Crystal, Space group, Case, Theory, Remark, Result
Cu2NiPd, P4/mmm, -, ML-DFT (r2SCAN), -, mass density 10 g/cc
"Hg0.3125Zn0.6875Se0.375Te0.625/Hg0.125Zn0.375Mg0.5S0.125Te0.875 heterojunction, pseudomorphic on GaSb(110)", -, -, ML-HSE06 + SOC, -, predicted band gap Eg of the first layer 1.0 eV
ordered Hf1.5Ti2.5SnF20, Pc, -, ML-r2SCAN+rVV10, -, total magnetic moment per atom 0.00 Bohr magnetons per atom
GaMnPt2, Fm-3m, (111) face, ML-DFT (r2SCAN), -, half the trace of the surface stress tensor (tensile positive) 2.1 N/m
Ga6IrFeBa2, R-3m, -, ML-DFT (r2SCAN), -, width of the photon-energy range with hyperbolic dispersion 0.00 eV
double perovskite PtNiLa2O6, -, -, ML-hybrid DFT (HSE06), -, index of refraction (n) 2.3
La2Al4AgSn3, P-4m2, -, ML-DFT (r2SCAN), -, cohesive energy Ec including the spin-orbit interaction 3.8 eV per atom
Li4EuN2, I41/amd, -, ML-DFT (r2SCAN), -, spin polarization of the current 93 %
Ba4PtIr3La8, R-3m, -, ML-r2SCAN+rVV10, -, maximum plasma frequency 2.3 eV
BaDyMn3GePt, F-43m, -, ML-DFT (r2SCAN), -, lowest-energy plasmon 12 eV
AlY2Ge, Amm2, -, ML-DFT (r2SCAN), -, density of states at the Fermi level 0.50 per eV per atom
Ag2SrSiTe3S, P1, -, ML-r2SCAN+rVV10 and r2SCAN, -, longitudinal d_max 32 pC/N
CaMgRh2Al4, Amm2, -, ML-DFT (r2SCAN), -, Fermi-level density of states 0.39 per eV per atom
Mg2AuPt, P4/mmm, -, ML-DFT (r2SCAN), -, imaginary part of the dielectric constant due to interband transitions at 1.25 eV 22
Pt2SrP, Pnma, -, ML-DFT (r2SCAN), -, volume-specific absorption cross-section σ_abs/V of a small sphere in H₂O (700–1350 nm) 6.3 μm²/μm³
In3Fr2, I4/mmm, -, ML-DFT (r2SCAN), -, C12 11 GPa
ReRbO4, I4_1/amd, -, ML-DD-r2SCANH with spin-orbit coupling, -, difference between the lowest direct and fundamental band gaps (E_dir − Eg) in DD-r2SCANH 0.02 eV
Sc4AsSe3, Cmmm, -, ML-DFT (r2SCAN), -, Debye temperature θD 390 K
"I41md NbP(001) on R-3m TlBiS2(10-14), fit 2", -, -, ML-r2SCAN+rVV10, -, interfacial dipole 0.1 eV
Al6Ge, Cmcm, -, ML-DFT (r2SCAN), -, reflectivity (650 nm) 88 %
amorphous Si87B13 oxynitride with 43% N, -, -, ML-r2SCAN+rVV10, a learned potential made the glass, ⟨CN_cation⟩ 3.8
ordered MgSn0.5Ge0.5SbP, Pc, -, ML-r2SCAN+rVV10 shifted to the HSE06 gap, -, "ideal solar cell efficiency η (thickness L = 0.5 μm, direct absorption) 26 %"
Al2MnCuBa2F14, C2/c, -, ML-r2SCAN+U, -, "m*_DOS,h 15 m_0"
amorphous Sn15.6Zr12.9Si3.7Zn1.7O66.1, -, -, ML-r2SCAN+rVV10, a learned potential made the glass, ⟨CN_cation⟩ 5.8
Cr4CoTe8, P-3m1, -, ML-r2SCAN+rVV10, -, F_vib(600 K) -188 meV atom⁻¹
PaBaHIBr4, Cmm2, -, ML-r2SCAN+rVV10 shifted to the HSE06 gap, -, n(589 nm) 1.9
Ta3Te2Se4, P3m1, -, ML-r2SCAN+rVV10, -, speed of sound (transverse waves) 1.7 km s⁻¹
Sr5Al2Si8SnPt6, P-4m2, -, ML-DFT (r2SCAN), "probably metallic, and in good metals electrons carry most of the heat", "κL,min 0.72 W/m-K"
BiZnSr2Sb, Cmc2_1, -, ML-r2SCAN+rVV10, -, band-gap shift per unit pressure 36 meV/GPa
Lu4CuO7, C2/m, "neutral O vacancy, O-rich", ML-DFT (r2SCAN), -, E_f (unrelaxed) 4.4 eV
CdH2, Ibam, -, ML-DFT (r2SCAN), -, effective mass of the electron polaron 0.4 m_0
Pm-3m LaPb3(110) on Fm-3m Pt(100), -, -, ML-r2SCAN+rVV10, -, work function of the film minus that of the substrate -2.3 eV